ML estimates for materials that may not exist.

| compound | theory | remark | work of separation [J/m2] |
|---|---|---|---|
| BaNiO₃(101̄0) deposited on PtSe₂(0001) | ML-r2SCAN+rVV10 | this method failed a lab check | 0.37 |
| HoS(100) deposited on CaMoO₄(101), coincidence cell 2 | ML-r2SCAN+rVV10 | this method failed a lab check | 1.19 |
| Ba₂ZnN₂(110) deposited on CdGeAs₂(101), coincidence cell 2 | ML-r2SCAN+rVV10 | this method failed a lab check | 1.04 |
| Pnma Ni2Si(100) on Pnnm FeAs2(010) | ML-r2SCAN+rVV10 | this method failed a lab check | 2.46 |
| CuGaSe₂(110) deposited on SnO₂(100) | ML-r2SCAN+rVV10 | this method failed a lab check | 0.66 |
| ZnF₂(100) deposited on CaNb₂O₄(010) | ML-r2SCAN+rVV10 | this method failed a lab check | 1.21 |
| Sr₄P₂O(001) deposited on Ir₃Si₄(100) | ML-r2SCAN+rVV10 | this method failed a lab check | 1.77 |
| Fm-3m SrTe(100) on Pnma Sb2S3(101), fit 2 | ML-r2SCAN+rVV10 | this method failed a lab check | 0.30 |